Surrogate-model predictions for known or invented materials (not calculations).

[ML-hybrid DFT (HSE06)] Tl₂FeF₆ (space group I4̄m2): predicted smallest direct gap = 1.92 eV
[ML-hybrid DFT (HSE06)] Ga₇S₁₀ (space group C2): predicted smallest direct gap = 3.13 eV
[ML-hybrid DFT (HSE06)] TlAgCs2Cl4 (space group I222): predicted smallest direct gap = 4.56 eV
[ML-r²SCAN+U] NiHfO3 (space group Cmmm): predicted smallest direct gap = 3.07 eV
[ML-DFT (r2SCAN)] Ca₃SiO (space group Imma): predicted smallest direct gap = 0.34 eV
[ML-r²SCAN+rVV10] Rb4PbSe3 (space group I4/mcm): predicted smallest direct gap = 2.12 eV
[ML-DFT (PBEsol)] CaPbZr2O6 (space group Pmc21): predicted smallest direct gap = 3.34 eV
[ML-DFT (r2SCAN)] Na₂HPuF₈ (space group P1̄): predicted smallest direct gap = 1.94 eV